Surrogate-model predictions

estimated r2SCAN+rVV10 predicts that P-6m2 MoC(10-10) on I4/mmm Rb2HgO2(001) (remark: this method failed a lab check: work of separation) has a W_sep of 0.43 J m⁻². estimated r2SCAN+rVV10 predicts that I4/mmm MoSi2(101) on Im-3m V(110) has a W_sep of 4.68 J m⁻². estimated r2SCAN+rVV10 predicts that R-3c Zr3O(10-11) on P-6m2 MoC(11-20) has a W_sep of 4.8 J m⁻². estimated r2SCAN+rVV10 gives the cubic SrTl(110)/orthorhombic CsPbBr₃(010) interface (remark: this method failed a lab check: work of separation) a W_sep of 0.94 J m⁻². estimated r2SCAN+rVV10 gives the orthorhombic BaCu₂Se₂(101)/cubic PbSe(111) interface a W_sep of 0.72 J m⁻². estimated r2SCAN+rVV10 predicts that the orthorhombic Ba₅Sb₄(100)/tetragonal Ca₄P₂O(001) interface has a W_sep of 0.56 J m⁻². estimated r2SCAN+rVV10 predicts that the cubic Al(100)/hexagonal WSe₂(0001) interface (remark: this method failed a lab check: work of separation) has a W_sep of 0.36 J m⁻². estimated r2SCAN+rVV10 predicts that the trigonal La₂O₂S(0001)/cubic AlP(110) interface has a W_sep of 1.39 J m⁻². estimated r2SCAN+rVV10 gives the orthorhombic Bi₂O₂S(110)/tetragonal Bi₂O₂Se(101) interface a W_sep of 1.26 J m⁻². estimated r2SCAN+rVV10 predicts that P63/mmc Ta4AlC3(0001) on 4H SiC(0001)B (remark: this method failed a lab check: work of separation) has a W_sep of 5.47 J m⁻². estimated r2SCAN+rVV10 gives the cubic ZrRh₃(110)/monoclinic Pt₃Si(101̄) interface a W_sep of 4.7 J m⁻². estimated r2SCAN+rVV10 gives the cubic Nb(111)/trigonal TiSe₂(0001) interface a W_sep of 2.29 J m⁻². estimated r2SCAN+rVV10 predicts that the cubic Ti₃AlN(110)/cubic Ac(110) interface has a W_sep of 2.71 J m⁻². estimated r2SCAN+rVV10 predicts that the tetragonal Ti₅Te₄(110)/cubic Xe(110) interface (remark: this method failed a lab check: work of separation) has a W_sep of 0.16 J m⁻². estimated r2SCAN+rVV10 gives the cubic LiTl(100)/orthorhombic BeSiN₂(010) interface (remark: this method failed a lab check: work of separation) a W_sep of 1.95 J m⁻². estimated r2SCAN+rVV10 predicts that Co(0001) on CaWO4(001) (scheelite structure) (remark: this method failed a lab check: a work of adhesion's change between two substrates) has a W_sep of 0.98 J m⁻². estimated r2SCAN+rVV10 predicts that the monoclinic TaSb₂(201̄)/cubic CsF(100) interface (remark: this method failed a lab check: work of separation) has a W_sep of 0.29 J m⁻². estimated r2SCAN+rVV10 predicts that the orthorhombic YSi(010)/hexagonal AlTi₄N₃(0001) interface has a W_sep of 2.61 J m⁻². estimated r2SCAN+rVV10 gives the Zr(0001)/CaSnO₃(001) (orthorhombic perovskite type) interface (remark: this method failed a lab check: a work of adhesion's change between two substrates) a W_sep of 4.68 J m⁻². estimated r2SCAN+rVV10 predicts that the orthorhombic YGe₃(010)/orthorhombic NiSb₂(110) interface has a W_sep of 2.48 J m⁻². estimated r2SCAN+rVV10 predicts that the rhombohedral Ni₃C(011̄2)/orthorhombic Ni₂Si(101) interface has a W_sep of 4.05 J m⁻². estimated r2SCAN+rVV10 gives Fm-3m ThGe(100) on P63/mmc Ru(10-10) a W_sep of 3.95 J m⁻². estimated r2SCAN+rVV10 gives the tetragonal TaO₂(110)/tetragonal Mn₂Au(110) interface a W_sep of 1.61 J m⁻². estimated r2SCAN+rVV10 predicts that the Ir(001)/SiC(101̄0) (4H structure) interface (remark: this method failed its lab check) has a W_sep of 4 J m⁻².